A machine-learned model estimated all of the following values to approximate the stated functional; they are not calculations or measurements. Some random noise has been added.

Property: interfacial work of separation; system: the Ag(111)-on-ReB2(11-20) (rhenium diboride structure) interface carrying 1.1e15 O atoms per square centimetre (remark: not checked against measurements); estimated r2SCAN value: 0.8 J/m².
Density functional theory with estimated r2SCAN puts the bulk-to-interface segregation energy for B substituting for Si at the boundary between Si(110) and a film of YIn3 (relaxed from COD 1539399) (remark: an idealized interface) at -0.84 eV.
With estimated r2SCAN, the segregation energy (final minus initial energy as the dopant leaves the semiconductor interior for the best interface site) for one Pt atom in an interstitial position at an interface site in the Hf5Ge3 (Mn5Si3 type)/Si(110) stack (remark: an idealized interface) is about -3.3 eV.
The estimated r2SCAN result for the relaxed separation energy per unit area of Ag(111) deposited over a sheet density of 1.1e15 Cl atoms per cm² on VSi2(11-21) (C40 structure) (remark: not checked against measurements) is about 1.0 J/m2.
Based on estimated HSE06, the binding energy (cost of moving the two defects far apart, all species neutral) for a vacant Ti site directly beside a single vanadium atom replacing Ti in anatase TiO2 is estimated at 3.27 eV.
For reference, the estimated r2SCAN+rVV10 relaxed interfacial work of separation for a layer of Rh(111) on a substrate of Ni2B(101) (CuAl2 structure) with 13.4 atoms/nm² of Cl sandwiched between them (remark: this method has passed no lab check, and failed one on pairs that react) is 2.19 J/m2.
